Estimates, from a fitted model

For each compound: ML-estimated optical refractive index; ML-estimated Young's modulus [GPa]; ML-estimated highest zone-centre phonon frequency [cm⁻¹]; ML-estimated thermal conductivity [W/(cm K)]; ML-estimated Debye temperature Θ_D [K]
Al$_{0.61}$Ga$_{0.39}$N, 2.2 303 780 0.33 780
CaSbNO$_5$, 1.8 75 1200 0.025 370
Tl$_2$Co$_2$Se$_3$O$_{12}$, 1.9 54 880 0.017 260
Ca$_{0.35}$Sr$_{0.33}$Ni$_{0.032}$Ba$_{0.288}$F$_2$, 1.4 83 420 0.019 370
Cd$_3$Tm$_2$Si$_3$As$_8$, 3.7 77 410 0.021 250
Zn$_{0.51}$Cd$_{0.49}$S, 2.3 66 330 0.061 270
PbI$_{0.1}$Cl$_{0.9}$F, 2.1 42.6 340 0.0053 170
Sc$_2$Si$_3$Fe$_3$O$_{12}$, 1.9 179 980 0.036 610
Mg$_{0.04}$Mn$_{0.006}$Zn$_{0.91}$Al$_{1.99}$Fe$_{0.04}$Pb$_{0.024}$O$_4$, 1.8 262 790 0.08 720
NdTmO3, 2.1 191 620 0.022 410
La$_2$Cd$_3$O$_6$, 2.1 115 560 0.025 330
Bi$_2$VNCl$_{14}$, 2.1 14.8 700 0.0059 140
Cd$_2$NaBO$_3$F$_2$, 1.6 66 1300 0.022 310
Bi$_3$AgB$_9$IO$_{21}$, 1.9 81 1400 0.018 350
Cu$_2$SiO$_4$, 2.0 143 950 0.054 480
Bi$_2$Se$_4$O$_{11}$, 2.1 49.9 870 0.013 240
NiSr$_2$O$_3$, 2.1 159 590 0.035 440
SrH$_2$O$_2$, 1.6 48.4 3900 0.08 340
W$_3$Zn$_2$Cs$_2$O$_{12}$, 1.8 56 1000 0.014 240
SrGeWO$_6$, 2.0 129 870 0.034 380
P63mc Mg0.056Hf0.0526Zr0.0034Al0.888N, 2.2 271 840 0.11 810
BaCdMgF$_6$, 1.5 72 530 0.017 320
Mo$_2$Lu$_2$O$_7$ (#227), 2.3 213 730 0.033 450
GdP3Ir, 4.1 184 450 0.048 370